{"compound": "I4/mmm BaO2(001) on Fm-3m CeO2(110), fit 2", "method": "ML-r2SCAN+rVV10 with HSE06 band edges", "VBO (film − the substrate) [eV]": 0.79}
{"compound": "Cu(111)/ZrO₂(111) (baddeleyite structure) interface", "method": "ML-r2SCAN+rVV10", "remark": "this method failed a lab check", "work of separation [J/m²]": 0.95}
{"compound": "SrMgCdP2", "space_group": "P21/c", "system": "(001) surface", "method": "ML-r2SCAN+rVV10", "VBM depth below vacuum [eV]": 4.16}
{"compound": "hexagonal CuAlO₂(10-10)/hexagonal MoS₂(0001) junction", "method": "ML-r2SCAN+rVV10 with HSE06 band edges", "VBO (film − the substrate) [eV]": -0.47}
{"compound": "triclinic Y₂Sb₅Au₃S₂₀", "space_group": "P-1, #2", "method": "ML-r2SCAN+rVV10", "shear modulus [GPa]": 14.3}
{"compound": "junction between AlAs and InAlAs (In fraction 0.25) grown on InP(001)", "method": "ML-HSE06 + SOC", "remark": "this method failed a lab check", "CBO (second layer − the first layer) [eV]": 0.19}
{"compound": "junction between Ba₀.₅Sr₀.₅TiO₃ and CaTiO₃ grown on BiAl₀.₇₅Sc₀.₂₅O₃(001)", "method": "an ML model of a dielectric-dependent hybrid + SOC", "remark": "this method failed a lab check", "CBO (second layer − the first layer) [eV]": 0.28}
{"compound": "stack of two CuTeI monolayers", "method": "ML-r2SCAN+rVV10", "remark": "this method failed a lab check", "work of separation [J/m²]": 0.297}
{"compound": "tetragonal ZnCuTlSiS₄", "space_group": "I-4, #82", "method": "ML-HSE06", "estimated energy band gap [eV]": 2.40}
{"compound": "GeSiF6", "space_group": "P-1", "method": "ML-HSE06", "estimated energy band gap [eV]": 6.76}
{"compound": "trigonal Cu₂HfBaTe₃", "space_group": "P-3m1, #164", "method": "ML-r2SCAN", "enthalpy of formation [eV atom⁻¹]": -0.79}
{"compound": "glassy Ge₁₇Si₄₂Te₄₁", "method": "ML-r2SCAN with HSE06's shift", "remark": "a learned potential made the glass; this method failed a lab check", "estimated optical gap E_opt from Tauc extrapolation [eV]": 0.81}